This document contains no calculations or measurements, only machine-learned estimates of what each named method would give. Some random noise has been added.

With exchange and correlation described by ML-r2SCAN, the minimum segregation energy (interface minus semiconductor interior, at the most favourable site) for an interface between ZrVSi and Si(110) containing the Pt interstitial (remark: an idealized interface) is about -2.5 eV.
In ML-r2SCAN, the segregation energy (minimum dopant energy over interface sites minus its energy within the semiconductor) associated with a single Sb atom replacing Si where RuO2 meets Si(110) (remark: an idealized interface) is -0.2 eV.
The ML-r2SCAN prediction for the interface segregation energy (lowest-energy interface site minus semiconductor bulk site) of Sb occupying one Si site at the boundary between Si(001) and a film of Bi (arsenic type) (remark: an idealized interface) is -1.0 eV.
The ML-r2SCAN value of the segregation energy for B on the Si sublattice at the interface of SiGe(110) with an overlayer of WSi2 (remark: an idealized interface) is about -0.3 eV.
System: the Tl (hcp)/Ge(001) interface with substitutional Si (remark: an idealized interface); functional: ML-r2SCAN; interface segregation energy (referenced to the dopant inside the semiconductor, negative if the best interface site attracts it): about 0.4 eV.
Result for the Sb-on-Si substitution located at the Si(001)/CaBi2 boundary (remark: an idealized interface), ML-r2SCAN level, minimum segregation energy (interface minus semiconductor interior, at the most favourable site): about -1.9 eV.
The short answer is that the ML-r2SCAN interfacial segregation energy (energy at the preferred interface site, taking the semiconductor interior as zero) for C on a host lattice site placed at the PdSi-on-Ge(001) interface (remark: an idealized interface) is -0.6 eV.
ML-r2SCAN | the Al interstitial at the interface of SiGe(110) with an overlayer of Mo (bcc) (remark: an idealized interface) | interfacial segregation energy (energy at the preferred interface site, taking the semiconductor interior as zero) | -2.6 eV
The short answer is that the ML-r2SCAN dopant segregation energy (positive if the dopant prefers the semiconductor interior to every interface site) for interstitial N in the interfacial region of FeGe (FeSi type)/Ge(110) (remark: an idealized interface) is -2.09 eV.
